Surrogate-model predictions

Interstitial Co next to interstitial Co in diamond cubic Si was studied in surrogate HSE06, where its binding energy of the pair in charge state 0 equals 0.52 eV.
Within ML-HSE06, S on O's site next to interstitial Ni in bixbyite In2O3 is found to have an association energy for S_O(0) + Ni_i(+2) → S_O–Ni_i(+2) of 0.24 eV.
Within ML-predicted HSE06, a C interstitial beside substitutional Fe on the Zn sublattice in zinc-blende ZnS is found to have a binding energy in the neutral charge state of 0.76 eV.
Within surrogate HSE06, a complex of N at a site normally held by Si and one O atom in place of a host N atom at nearest-neighbour separation in beta-Si3N4 is found to have a E_B (neutral) of 4.55 eV.
Within estimated HSE06, Sc on the Ga sublattice as a nearest neighbour of Re substituting for Ga in crystalline InGaZnO4, with Ga and Zn ordered in rows is found to have a fixed-charge binding energy for Re_Ga(+4) + Sc_Ga(0) → Re_Ga–Sc_Ga(+4) of 0.01 eV.
A complex of substitutional Zn on the Al sublattice and a Zn atom occupying an Al site in wurtzite AlN in P63mc was studied in ML-predicted HSE06 (remark: shallow levels aren't counted), where its ε(+1/0) − E_V equals 0.15 eV.
Mobile interstitial Cu, q = 0 in ZrSiO4 (zircon-type) was studied in ML-predicted HSE06, where its hopping barrier for long-range diffusion equals 0.18 eV.
The 1NN complex of the Cd-on-B substitution with an extra H atom between lattice sites in c-BN was studied in surrogate HSE06 (remark: shallow levels aren't counted), where its location of ε(0/-2) above the valence band edge equals 5.07 eV.
Within ML-predicted HSE06, a La_Hf substitution paired with a W_Hf substitution in HfO2 in Pca21 (remark: shallow levels aren't counted) is found to have a charge transition level (-4/-5) below the conduction band minimum of 0.56 eV.
Within ML-estimated r2SCAN, Nb_Al + V_Al complex with charge -1 in Al2O3 (corundum) is found to have a long-range migration barrier of 2.72 eV.
Within surrogate HSE06, W on Ga's site next to Zn on Ga's site in wurtzite GaN in P63mc is found to have a complex binding energy, W_Ga(+2) + Zn_Ga(-1) → W_Ga–Zn_Ga(+1) of 1.04 eV.
Within surrogate HSE06, C on Ga's site next to Sc on Ga's site in zinc-blende GaSb is found to have a neutral complex dissociation energy of 0.23 eV.
Au_int carrying total charge +3 in rock-salt MgO was studied in estimated r2SCAN, where its migration barrier equals 1.57 eV.
A Ni_i interstitial beside In in place of one C atom in diamond was studied in surrogate HSE06 (remark: shallow levels aren't counted), where its ε(+1/0) measured down from the conduction band edge equals 4.12 eV.
Mg on the In site next to vanadium in an interstitial position in InP (indium(III) phosphide) was studied in ML-estimated HSE06 (remark: shallow levels aren't counted), where its charge-state transition level (+/0) referenced to the VBM equals 1.02 eV.
Within ML-estimated HSE06, the S-on-O substitution directly beside a single Ca atom replacing Y in cubic Y2O3 in Ia-3 (remark: shallow levels aren't counted) is found to have an energy of the +5/+3 transition above the valence band top of 0.37 eV.
W occupying one Zr site and substitutional Si on the Zr site side by side in baddeleyite (ZrO2) was studied in ML-HSE06 (remark: shallow levels aren't counted), where its -1/-2 transition level relative to the CBM (downward) equals 0.4 eV.
Within estimated HSE06, N interstitial in the +3 charge state in BAs in F-43m (zinc-blende) is found to have a migration barrier of 1.79 eV.
A C atom occupying an O site next to K replacing a Si atom in orthorhombic Si2N2O was studied in ML-estimated HSE06 (remark: shallow levels aren't counted), where its E(+2/+1) − E_VBM equals 1.12 eV.
Niobium migration by the interstitial mechanism in BeO in P63mc (wurtzite, charge +2) was studied in surrogate r2SCAN, where its activation energy for migration equals 2.03 eV.
Zr substituting for Ge and a single Mg atom replacing Ge side by side in hexagonal GeO2 was studied in ML-HSE06, where its complex binding energy for total charge -1 equals 0.54 eV.
Within ML-predicted HSE06, substitutional Na on the Hf sublattice paired with a W atom occupying a Hf site in HfZrO4 in Pc (an ordered alloy) (remark: shallow levels aren't counted) is found to have a location of ε(-1/-2) above the valence band edge of 3.63 eV.
Within ML-HSE06, the Li_Ti substitutional defect in the first coordination shell of a vacancy on the Sr sublattice in tetragonal SrTiO3 is found to have a Fermi-level-dependent binding energy at the conduction band's bottom of -0.37 eV.
Interstitial O in the first coordination shell of substitutional Sr on the Zn site in zincite (ZnO) was studied in ML-estimated HSE06, where its pair binding energy (Sr_Zn(0) + O_i(+2) → Sr_Zn–O_i(+2)) equals 0.33 eV.